Calculated results with some random noise added

HfO2 (Pca21), Sr on Hf's site next to Ta on Hf's site by approximate HSE06 (remark: the host may rearrange around Sr_Hf–Ta_Hf(+1)) => pairing energy (Sr$_{\mathrm{Hf}}^{0}$ + Ta$_{\mathrm{Hf}}^{+}$ ⇌ (Sr$_{\mathrm{Hf}}$-Ta$_{\mathrm{Hf}}$)$^{+}$, energy released on pairing) 0.25 eV